Properties predicted by machine learning for possibly hypothetical materials (not simulated directly)

Within ML-DFT-r2SCAN, magnesium manganese indium oxide (Mg₂Mn₃In₅O₁₅) (P1) is found to have a paramagnetic Curie temperature θ_p of 54 K.
Within ML-r2SCAN+rVV10, Sr₃SbPb₃O₃ (Cmc2₁) is found to have an average interband dielectric loss factor ε″ over the 800–2500 nm band of 9.
Within ML-r2SCAN+rVV10, Ir (111) deposited on NiGe (011) (remark: this method failed a lab check) is found to have an effective work of adhesion min(W_sep, 2γ_metal) of 3.1 J m⁻².
Ba4Pd2CuGa (R-3m) was studied in ML-DFT-r2SCAN, where its elastic constant C33 equals 20 GPa.
lithium magnesium bismuth telluride (Li₃Mg₂BiTe₅) (P2₁/m) was studied in ML-r2SCAN+rVV10, where its tensile modulus equals 39 GPa.
Within ML-DFT-r2SCAN, La2PdCu2 (Immm) is found to have a universal elastic anisotropy (A_U) of 1.6.
Within ML-DFT-r2SCAN, Y5Ca2 (C2/c) is found to have an atomisation energy per atom of 3.4 eV/atom.
thulium aluminum silicide (TmAlSi) (Cmcm) was studied in ML-DFT-r2SCAN, where its elastic constant C66 equals 88 GPa.
Within ML-DFT-r2SCAN, Hg₂BrClF₂ (P4/nmm) is found to have a polaron-renormalized electron effective mass of 0.6 m_e.
scandium telluride (ScTe₄) (Imma) was studied in ML-DFT-r2SCAN, where its ε″ (interband, 0.75 eV) equals 22.
Within ML-DFT-r2SCAN, Ba₃Cu₁₆Si₆Sn₆ (P4/nmm) is found to have a DOS at the Fermi level of 0.32 per eV per atom.
cadmium diarsenate (C2/c) was studied in ML-DFT-r2SCAN, where its Debye temp. (from avg. phonon frequency) equals 708 K.